Surrogate-model predictions

| Crystal | Space group | System | Theory | Migration barrier [eV] |
|---|---|---|---|---|
| corundum Al2O3 | - | Cu(i) diffusion, q = 0 | estimated r2SCAN | 1.45 |
| TiN | - | diffusion of the As(Ti)-Va(Ti) complex | ML-estimated r2SCAN | 3.5 |
| rutile GeO2 | - | diffusion of the Mn(Ge)-Va(Ge) complex, q = -1 | ML-estimated r2SCAN | 2.97 |
| diamond-cubic C | - | Y(i) diffusion, q = +3 | ML-estimated r2SCAN | 2.78 |
| rutile SnO2 | - | As(i) diffusion, q = +1 | estimated HSE06 | 0.91 |
| hcp Ti | - | diffusion of the Li(Ti)-Va(Ti) complex | estimated r2SCAN | 0.73 |
| GaAs | F-43m | Fe migration by the vacancy mechanism, zinc-blende, on Ga's site, paired with a vacancy of Ga, charge -1 | ML-r2SCAN | 2.13 |
| GaSb | - | Re(i) diffusion, q = 0 | estimated HSE06 | 0.97 |